These calculated values have been blurred a little, so none is exact

Task: estimate the approximate HSE06 result for Lu on Hf's site next to Nb on Hf's site in monoclinic HfO2.
Answer: energy released by the reaction Lu_Hf(-1) + Nb_Hf(-1) → Lu_Hf–Nb_Hf(-2) -0.37 eV